Learned estimates of DFT results (not simulated directly).

## tetragonal UK2GeO6 [P42/m]
ML-r²SCAN results
Debye sound velocity vD: 2.73 km/s

## tetragonal ZnAu6Se [I4/mmm]
ML-r²SCAN results
cohesive energy including spin-orbit coupling: 3.19 eV/atom

## orthorhombic UHgO4 [Cmmm]
ML-r²SCAN results
hole polaron stabilization energy: 181 meV

## CoF3 [C2/c]
ML-r2SCAN+U shifted to the HSE06 gap results
E_onset (direct absorption, α = 10/μm): 4.28 eV